| Formula | Space group | Functional | Result |
|---|---|---|---|
| Ba4 Ca3 Mg1 | R3, No. 146 | ML-DFT (r2SCAN) | stiffness coefficient c33 21 GPa |
| Cs2GeSe3 | C2/m | ML-r2SCAN shifted to the HSE06 gap | birefringence (λ = 589 nm) 0.171 |
| P-3m1 Ge2Sb2Te5(0001) on R-3m YOF(01-12) | - | ML-r2SCAN+rVV10 | interfacial dipole shift 0.00 eV |
| Ir5 Ni1 Zn4 | P4/mmm, No. 123 | ML-DFT (r2SCAN) | θD 341 K |